Estimated by a model fitted to DFT

Fe(110)/HfSi(111) interface by ML-predicted r2SCAN+rVV10 (remark: this method has passed no lab check, and failed one on pairs that react) → ideal work of separation 3.8 J m⁻²
tetragonal CoSn₂(110)/orthorhombic ScGe(001) interface by ML-predicted r2SCAN+rVV10 → ideal work of separation 1.9 J m⁻²
Mg(0001)/MoN(10−10) interface by ML-predicted r2SCAN+rVV10 (remark: this method has passed no lab check, and failed one on pairs that react) → ideal work of separation 2 J m⁻²
rhombohedral PdCoO₂(0001)/D03 LaMg₃(110) interface by ML-predicted r2SCAN+rVV10 → ideal work of separation 5 J m⁻²
monoclinic Sc₂Si₂O₇(110)/rhombohedral YOF(01-12) interface by ML-predicted r2SCAN+rVV10 → ideal work of separation 1.4 J m⁻²
tetragonal TaMoN(001)/cubic Cu₃NbS₄(110) interface by ML-predicted r2SCAN+rVV10 (remark: this method failed a lab check: work of separation) → ideal work of separation 1 J m⁻²
tetragonal Ni₂B(101)/orthorhombic BaTiO₃(100) interface by ML-predicted r2SCAN+rVV10 (remark: this method failed a lab check: work of separation) → ideal work of separation 2 J m⁻²
tetragonal MgH₂(110)/cubic ZrO₂(111) interface by ML-predicted r2SCAN+rVV10 → ideal work of separation 1 J m⁻²
Pnma SrHfO3(101) on I-42m Cu2CdSnS4(001) by ML-predicted r2SCAN+rVV10 → ideal work of separation 0.9 J m⁻²
cubic Co₂MnSi(111)/cubic GaP(111)B interface by ML-predicted r2SCAN+rVV10 (remark: this method failed a lab check: work of separation) → ideal work of separation 3.2 J m⁻²
orthorhombic Ru₂Si(010)/tetragonal BaWO₄(112) interface by ML-predicted r2SCAN+rVV10 (remark: this method failed a lab check: work of separation) → ideal work of separation 0.9 J m⁻²
Pm-3m TiTc(100) on Pa-3 ZnSe2(110) by ML-predicted r2SCAN+rVV10 (remark: this method failed a lab check: work of separation) → ideal work of separation 3.3 J m⁻²
rhombohedral HgIn(10-14)/D03 Fe₃Al(100) interface by ML-predicted r2SCAN+rVV10 → ideal work of separation 2.2 J m⁻²
rock-salt MgO(100)/tetragonal AgInSe₂(110) interface by ML-predicted r2SCAN+rVV10 → ideal work of separation 0.3 J m⁻²
Pm-3m RbCaF3(100) on P4/nmm AgLaOS(001) by ML-predicted r2SCAN+rVV10 → ideal work of separation 0.6 J m⁻²
tetragonal K₂MgH₄(001)/cubic RuS₂(100) interface by ML-predicted r2SCAN+rVV10 → ideal work of separation 0.5 J m⁻²